formula & symmetry & theory & static ε_r \\
\hline
Li6 O5 Pb1 & I4mm, #107 & ML-DFT (r2SCAN) & 13.1 \\
Bi24ScGa7O48 & Cm & ML-DFT (r2SCAN) & 38.4 \\
ordered K0.25Rb0.75TiNbO5 & P-1, #2 & ML-r2SCANh & 21.3 \\
Ca3 Gd4 O9 & R3, #146 & ML-r2SCANh & 19.9 \\